Crystal & Space group & Theory & Result \\
\hline
F6 Na2 Pu1 & P-62m & ML-HSE06 & ε_∞ 2.36 \\
K1 Mn1 Na1 O10 Si4 & P-1 & ML-HSE06 & ε_∞ 2.40 \\
Mg2 N2 O1 Ti1 & Cmc21 & ML-HSE06 & ε_∞ 4.37 \\
SnS & P3m1 & ML-r2SCAN & electronic contribution to the dielectric constant from r2SCAN 9.7 \\
As1 O3 Sc1 & Ama2 & ML-HSE06 & ε_∞ 3.63 \\
O5 Ti1 Tl2 & C2/c & ML-r2SCAN & electronic contribution to the dielectric constant from r2SCAN 6.58 \\
Pb3TiO6 & C2/m & ML-HSE06 & ε_∞ 6.14 \\
Ag1 N1 O3 & R-3c & ML-HSE06 & ε_∞ 3.16 \\
As2 Ba1 Mn2 O9 & C2 & ML-HSE06 & ε_∞ 3.40 \\
B1 In1 O4 Pb1 & P-1 & ML-r2SCAN & ε_∞ 4.01 \\
As2 Ba2 S6 & P21/c & ML-r2SCAN & electronic contribution to the dielectric constant from r2SCAN 4.80 \\
Ac3 Ag2 Li10 Rb3 S15 Zn3 & Cmcm & ML-r2SCAN & electronic contribution to the dielectric constant from r2SCAN 4.59 \\
Na3LaAs2 & P-3m1 & ML-HSE06 & ε_∞ 8.8 \\
Cs1 O3 Rb1 Sn2 & R-3m & ML-r2SCAN & electronic contribution to the dielectric constant from r2SCAN 4.53 \\
Na2TiGeO5 & P4/nmm & ML-r2SCAN & electronic contribution to the dielectric constant from r2SCAN 3.17 \\
Hf1 Mn1 O3 & R-3 & ML-HSE06 & ε_∞ 4.07 \\
In1 Na5 O4 & Pmmn & ML-r2SCAN & electronic contribution to the dielectric constant from r2SCAN 2.86 \\
Ba1 Ga1 Ge1 O6 Y1 & Pc & ML-r2SCAN & electronic contribution to the dielectric constant from r2SCAN 4.21 \\
Li2 O11 Ta4 & R-3c & ML-r2SCAN & electronic contribution to the dielectric constant from r2SCAN 4.82 \\
Be1 Cu2 Ge1 S2 Se2 & C2 & ML-r2SCAN & ε_∞ 9.1 \\
As1 K6 Na3 Sb2 & Fm-3m & ML-HSE06 & ε_∞ 5.95 \\
FeCoB6Se2S & P-4m2 & ML-HSEsol & ε_∞ 10.3 \\
ordered Hg0.5Mg0.5SiAs1.5P0.5 & P1 & ML-HSE06, on the structure from r2SCANh & high-frequency dielectric constant (HSE06) 10.0 \\
Cd1 Na6 Te4 & P63mc & ML-r2SCAN and r2SCAN+rVV10 & ε_∞ 4.60 \\